Calculated results with some random noise added

monoclinic HfO2 [P21/c], S on O's site next to Ti on Hf's site
functional: approximate HSE06
binding energy for S_O(0) + Ti_Hf(-1) → S_O–Ti_Hf(-1): 0.1 eV

4H-SiC [P63mc], complex of Mg in place of one Si atom and a V_Si vacancy
functional: approximate HSE06
remark: Mg_Si–v_Si(-4) may not be converged; Mg_Si–v_Si can rearrange into a lower defect; v_Si can rearrange into a lower defect
binding energy for Mg_Si(-2) + v_Si(-2) → Mg_Si–v_Si(-4): -1.7 eV